Task: estimate the ML-r2SCAN result for Hf2Nb3Al3As4N4 in C2/m, #12.
Answer: vibrational Helmholtz energy A_vib at 1000 K -278 meV/atom

Q: What does ML-r2SCAN give for Bi16Se3 in R-3m?
A: The vibrational Helmholtz energy A_vib at 1000 K is -605 meV/atom.

Q: What does ML-r2SCAN give for InBF4 in Pmn2_1, #31?
A: The vibrational Helmholtz energy A_vib at 1000 K is -324 meV/atom.

Task: estimate the ML-r²SCAN+rVV10 result for Hg3TeSe2 in Fdd2.
Answer: vibrational Helmholtz energy A_vib at 1000 K -597 meV/atom